Surrogate-model predictions

compound	space group	system	method	result
fluorite CaF2	-	Al-on-Ca substitution neighboring a C-on-F substitution	ML-predicted hybrid DFT (HSE06)	pairing energy (> 0 is attractive) for (Al_Ca–C_F)^{4+} from Al_Ca^{+} + C_F^{3+} 0.76 eV
c-BN	-	Si-on-B substitution neighboring an interstitial Cl atom	ML-hybrid DFT (HSE06)	pairing energy (> 0 is attractive) for EF = Ev + Eg/2 -0.5 eV
zinc-blende GaP	-	Mg-on-Ga substitution neighboring an interstitial Be atom	ML-estimated hybrid DFT (HSE06)	pairing energy (> 0 is attractive) for (Mg_Ga–Be_i)^{+} from Mg_Ga^{-} + Be_i^{2+} 1.12 eV
polar orthorhombic HfO2	Pca21, No. 29	Se-on-O substitution neighboring a Si-on-Hf substitution	surrogate hybrid DFT (HSE06)	pairing energy (> 0 is attractive) for (Se_O–Si_Hf)^{6+} from Se_O^{4+} + Si_Hf^{+} + h⁺ 3.14 eV
InGaZnO4	P2/m	Lu on Zn's site next to Si on Ga's site, an ordered alloy	surrogate hybrid DFT (HSE06)	pairing energy (> 0 is attractive) for (Lu_Zn–Si_Ga)^{2+} from Lu_Zn^{+} + Si_Ga^{+} -0.18 eV
hexagonal La2O3	P-3m1	N on O's site next to interstitial Mn	ML-estimated hybrid DFT (HSE06)	pairing energy (> 0 is attractive) for (N_O–Mn_i)^{0} from N_O^{-} + Mn_i^{+} 0.84 eV
ordered Hf0.5Zr0.5O2	Pc, No. 7	Be-on-Zr substitution neighboring an In-on-Zr substitution, compositionally ordered alloy	surrogate hybrid DFT (HSE06)	pairing energy (> 0 is attractive) for (Be_Zr–In_Zr)^{0} from Be_Zr^{+} + In_Zr^{-} 1.03 eV
zinc-blende Si0.5Ge0.5	-	Ga-on-Si substitution neighboring a Zn-on-Ge substitution, compositionally ordered alloy	ML-predicted hybrid DFT (HSE06)	pairing energy (> 0 is attractive) for (Ga_Si–Zn_Ge)^{3-} from Ga_Si^{-} + Zn_Ge^{2-} -1 eV